* amorphous Si0.57N0.43 (ρ = 2.253 g/cm³): ML-r2SCAN meta-GGA (remark: a learned potential made the glass) low-frequency dielectric constant 10.0
* MgI2·8H2O (space group Cmce): ML-r2SCAN+rVV10 enthalpy of formation -1.13 eV/atom
* amorphous Mg0.68Zr0.32O1.32: ML-r2SCAN+rVV10 (remark: a learned potential made the glass) mass per unit volume 4.03 g/cm³
* La2Ta3Nb3O18 (space group P-6): ML-r2SCAN meta-GGA electron band mass 3.6 m0
* CaHgMo2O8 (space group I-4): ML-r2SCAN meta-GGA predicted bandgap energy 2.49 eV
* CeAg3Br8 (space group R-3m): ML-r2SCAN+rVV10 enthalpy of formation -0.93 eV/atom
* Sc6Zn5Sn (space group Cmmm), (131) surface: ML-r2SCAN meta-GGA surface energy per unit area 1.33 J/m2
* cubic Cs2TeCl6(111)/tetragonal Cu2ZnGeS4(001) interface: ML-r2SCAN+rVV10 (remark: this method failed a lab check) W_sep 0.32 J/m2
* BPtZnGa2 (space group P4/nmm): ML-r2SCAN meta-GGA bulk modulus 129 GPa
* Sr4Ca (space group C2/m): ML-r2SCAN meta-GGA G 6.0 GPa
* Ga2GeTe4 (space group I-4), (100) surface: ML-r2SCAN meta-GGA surface energy per unit area 0.21 J/m2
* LaRu2Ge2 (space group I4/mmm): ML-r2SCAN meta-GGA mean linear CTE at 300 K 8.2 ppm/°C
* LiBeAl3(NO2)F13 (space group R3m): ML-HSE06 hybrid DFT predicted bandgap energy 5.11 eV
* TiCr3Mn2B4 (space group Amm2), (115) surface: ML-r2SCAN meta-GGA surface energy per unit area 3.05 J/m2
* Be4GeTe5 (space group P63mc): ML-r2SCAN meta-GGA ε_∞ (r2SCAN) 9.2
* SiSb3 (space group Im-3), (110) surface: ML-r2SCAN meta-GGA work function 4.48 eV
* Ca2Zr7O16 (space group R-3), (21-34) surface, from the bulk band edges: ML-r2SCAN meta-GGA ionization potential 6.62 eV
* Au (space group Fd-3m), dilute solid solution of yttrium: ML-r2SCAN meta-GGA solution enthalpy referenced to the pure solute element -2.67 eV
* Ca2YRuO6 (space group Pc): ML-r2SCAN meta-GGA electron band mass 5.7 m0
* amorphous Ge20Sb12Se68: an ML model of a learned potential density (d) 4.32 g/cm³
* amorphous Si0.65Hf0.29Ge0.06O2: ML-r2SCAN with HSE06's shift (remark: a learned potential made the glass; this method failed a lab check) predicted Tauc band gap 6.18 eV
* crystalline Ir3Zn on amorphous ZrO2: ML-r2SCAN meta-GGA (remark: a learned potential made the glass) work per unit area to separate the interface without relaxation 1.46 J/m2
* AlSCl (space group P-1): ML-r2SCAN+rVV10 predicted bandgap energy 4.41 eV
* ML α-In2Se3 (tetrahedral In down)/Mg(0001): ML-r2SCAN+rVV10 energy per unit area to separate the interface into unrelaxed slabs 1.00 J/m2
* Ba2In3CuGe4 (space group P-4m2), single Cu ↔ Ge site swap, charge: 0: ML-r2SCAN meta-GGA energy cost of swapping two nearby atoms 0.13 eV
* RbY3MnW4O18 (space group P-42m): ML-r2SCAN meta-GGA enthalpy of formation -2.79 eV/atom
* P63/mmc TaS2(0001) on Cmc21 Zn2PN3(100): ML-r2SCAN+rVV10 with HSE06 band edges (remark: this method failed a lab check) n-type barrier height 3.66 eV
* amorphous La0.44Al0.39Si0.17O1.585: ML-r2SCAN with HSE06's shift (remark: a learned potential made the glass; this method failed a lab check) predicted Tauc band gap 5.97 eV
* HgSe (space group P3221), Si on the Se site, in the growth that favours it most: ML-r2SCAN+rVV10 with HSE06 band edges (remark: further charges may be stable) energy of defect formation with the Fermi level at the gap centre 2.34 eV
* Au5Ge3 (space group I4/mcm), (112) surface: ML-r2SCAN meta-GGA work function 4.72 eV
* Er8AuGa7O24 (space group P21/m): ML-HSE06 hybrid DFT (remark: 4f levels left out) predicted bandgap energy 2.52 eV